Machine-learning estimates, not calculations

film of ScRh$_{3}$(100) on ZrNi$_{3}$(10-11) by ML-predicted r2SCAN+rVV10 -> work of interfacial separation 4.8 J/m2
Ag(111) coating on Zr-ended SrZrO$_{3}$(010) by ML-predicted r2SCAN+rVV10 (remark: this method failed a lab check: a work of adhesion's change between two substrates) -> work of separation (WoS) 0.89 J/m2
film of CuAu(001) on Ge$_{2}$Sb$_{2}$Te$_{5}$(0001) by ML-predicted r2SCAN+rVV10 (remark: this method failed a lab check: work of separation) -> work of interfacial separation 1.39 J/m2
P6422 TaSi2(0001) on I4/mmm In(110) by ML-predicted r2SCAN+rVV10 -> work of interfacial separation 1.8 J/m2
film of Ti$_{2}$AlN(0001) on Ru(10-10) by ML-predicted r2SCAN+rVV10 -> work of interfacial separation 6.25 J/m2
film of Mo(100) on BaS(100) by ML-predicted r2SCAN+rVV10 (remark: this method failed a lab check: work of separation) -> work of interfacial separation 1.4 J/m2
P4/mmm Ba2Nb5O9(001) on Im-3m Ir3Ge7(100) by ML-predicted r2SCAN+rVV10 -> work of interfacial separation 1.42 J/m2
film of Bi$_{2}$MoO$_{6}$(110) on KH(100) by ML-predicted r2SCAN+rVV10 -> work of interfacial separation 0.67 J/m2
film of PrH$_{2}$(111) on ZnSe(110) by ML-predicted r2SCAN+rVV10 (remark: this method failed a lab check: work of separation) -> work of interfacial separation 0.99 J/m2
film of Al(111) on cubic CdSe(111)A by ML-predicted r2SCAN+rVV10 (remark: this method failed a lab check: work of separation) -> work of interfacial separation 0.76 J/m2
Cmcm YSi(010) on P-3m1 Ti2O(0001) by ML-predicted r2SCAN+rVV10 -> work of interfacial separation 2.44 J/m2
film of CsAu(100) on Ba$_{2}$MgWO$_{6}$(100) by ML-predicted r2SCAN+rVV10 -> work of interfacial separation 1.13 J/m2
CuAu(101) on BaO-ended BaTiO3(001) (cubic perovskite structure) by ML-predicted r2SCAN+rVV10 (remark: this method failed a lab check: a work of adhesion's change between two substrates) -> work of separation (WoS) 0.74 J/m2
film of MgI$_{2}$(0001) on AlF$_{3}$(01-12) by ML-predicted r2SCAN+rVV10 -> work of interfacial separation 0.18 J/m2
film of BaAl$_{2}$O$_{4}$(0001) on CuInTe$_{2}$(001) by ML-predicted r2SCAN+rVV10 -> work of interfacial separation 0.47 J/m2
Fm-3m Al(110) on R-3m MgB9N(0001) by ML-predicted r2SCAN+rVV10 (remark: this method failed a lab check: work of separation) -> work of interfacial separation 1.97 J/m2
film of TaRu(111) on hexagonal MoS$_{2}$(0001) by ML-predicted r2SCAN+rVV10 (remark: this method failed a lab check: work of separation) -> work of interfacial separation 1.49 J/m2
film of CuSe$_{2}$(101) on ZrN(100) by ML-predicted r2SCAN+rVV10 -> work of interfacial separation 1.95 J/m2
I4/mcm W5Si3(110) on Fm-3m PbSe(110) by ML-predicted r2SCAN+rVV10 (remark: this method failed a lab check: work of separation) -> work of interfacial separation 1.84 J/m2
film of Ca(100) on Ta$_{2}$GaC(0001) by ML-predicted r2SCAN+rVV10 -> work of interfacial separation 2.25 J/m2
film of AgCl(100) on CaTiO$_{3}$(010) by ML-predicted r2SCAN+rVV10 -> work of interfacial separation 1.05 J/m2
film of Cu$_{3}$Au(110) on hexagonal MoTe$_{2}$(0001) by ML-predicted r2SCAN+rVV10 (remark: this method failed a lab check: work of separation) -> work of interfacial separation 1.03 J/m2
film of NdTe(100) on Ni$_{3}$Se$_{2}$(01-12) by ML-predicted r2SCAN+rVV10 -> work of interfacial separation 1.26 J/m2
Fm-3m TaC(100) on Fm-3m RbBr(110) by ML-predicted r2SCAN+rVV10 (remark: this method failed a lab check: work of separation) -> work of interfacial separation 0.43 J/m2